ML-HSE06+SOC gives the interface of SiGe (56.25% Ge) with Si$_{0.6875}$Ge$_{0.28125}$Sn$_{0.03125}$, pseudomorphic on Al$_{0.625}$Ga$_{0.375}$As(110) (remark: this method failed a lab check) a valence band discontinuity ΔE$_{v}$ (positive if higher in the first layer) of 0.13 eV.